Machine-learning estimates, not calculations

Within ML-r²SCAN+rVV10, the ScPO4(100) (zircon structure)–La(001) interface (remark: this method failed a lab check: a work of adhesion's change between two substrates) is found to have a work of separation W_sep of 0.99 J/m2.

α-Al(100)/cubic SrMg(100) was studied in ML-r²SCAN+rVV10, where its work of separation W_sep equals 1.76 J/m2.

cubic TiIr3(100)/tetragonal BaTiO3(110) was studied in ML-r²SCAN+rVV10 (remark: this method failed a lab check: work of separation), where its work of separation W_sep equals 2 J/m2.

Within ML-r²SCAN+rVV10, CuZn(110) on Si-ended La2SiO5(010) (X1 oxyorthosilicate structure) (remark: this method failed a lab check: a work of adhesion's change between two substrates) is found to have a work of separation W_sep of 0.75 J/m2.

cubic FeCo(110)/half-Heusler ZrCoBi(110) was studied in ML-r²SCAN+rVV10 (remark: this method failed a lab check: work of separation), where its work of separation W_sep equals 3.18 J/m2.

Within ML-r²SCAN+rVV10, bcc Na(100)/orthorhombic SiSe2(110) (remark: this method failed a lab check: work of separation) is found to have a work of separation W_sep of 0.89 J/m2.

Within ML-r²SCAN+rVV10, L21 Co2FeGa(100)/monoclinic Al2O3(100) (remark: this method failed a lab check: work of separation) is found to have a work of separation W_sep of 1.12 J/m2.

the NiGe(210) (MnP structure)–Ru(0001) interface was studied in ML-r²SCAN+rVV10 (remark: this method has passed no lab check, and failed one on pairs that react), where its work of separation W_sep equals 3.43 J/m2.

Within ML-r²SCAN+rVV10, the TiSi2(001) (C54 structure)–Ba(110) interface (remark: this method has passed no lab check, and failed one on pairs that react) is found to have a work of separation W_sep of 1.63 J/m2.

tetragonal LaCuOS(001)/antifluorite Na2O(111) was studied in ML-r²SCAN+rVV10, where its work of separation W_sep equals 1.19 J/m2.

Within ML-r²SCAN+rVV10, orthorhombic SrNbO3(101)/cubic TaIr3(110) is found to have a work of separation W_sep of 3.16 J/m2.

Within ML-r²SCAN+rVV10, tetragonal BaNb4O6(001)/cubic YPd3(100) is found to have a work of separation W_sep of 2.41 J/m2.

P63/mmc Cd(10-11) on Fm-3m Th(100) was studied in ML-r²SCAN+rVV10, where its work of separation W_sep equals 2.06 J/m2.

Pm-3m TiRe(100) on Fd-3m Si(100) was studied in ML-r²SCAN+rVV10 (remark: this method failed a lab check: work of separation), where its work of separation W_sep equals 5.15 J/m2.

I41/amd CaCrO4(101) on Fddd RuAl2(111) was studied in ML-r²SCAN+rVV10, where its work of separation W_sep equals 2.12 J/m2.

Within ML-r²SCAN+rVV10, monoclinic NbAs2(20-1)/trigonal Nd2O2Se(0001) (remark: this method failed a lab check: work of separation) is found to have a work of separation W_sep of 0.92 J/m2.

P63/mmc LiO(11-20) on R-3m CaCN2(01-12) was studied in ML-r²SCAN+rVV10, where its work of separation W_sep equals 1.34 J/m2.

Within ML-r²SCAN+rVV10, R-3m RbErS2(10-14) on P-4m2 AlGaAs2(100) [zincblende (110)] is found to have a work of separation W_sep of 0.7 J/m2.

NaCl-type TbTe(100)/orthorhombic FeAl6(100) was studied in ML-r²SCAN+rVV10, where its work of separation W_sep equals 1.08 J/m2.

Within ML-r²SCAN+rVV10, Pm-3m ThTe(111) on I4/mmm Gd2BiO2(001) is found to have a work of separation W_sep of 2.43 J/m2.

Within ML-r²SCAN+rVV10, P4/nmm Ta2Se(001) on Cmc21 Ag2GeS3(100) (remark: this method failed a lab check: work of separation) is found to have a work of separation W_sep of 0.44 J/m2.

orthorhombic Pd3S(110)/cubic CoAl(110) was studied in ML-r²SCAN+rVV10, where its work of separation W_sep equals 3.12 J/m2.

Within ML-r²SCAN+rVV10, TiO2(100) (P4_2/mnm)/trigonal TiS2(0001) is found to have a work of separation W_sep of 0.25 J/m2.

Within ML-r²SCAN+rVV10, P4/mmm NbRu(101) on Fm-3m NaCl(100) (remark: this method failed a lab check: work of separation) is found to have a work of separation W_sep of 0.44 J/m2.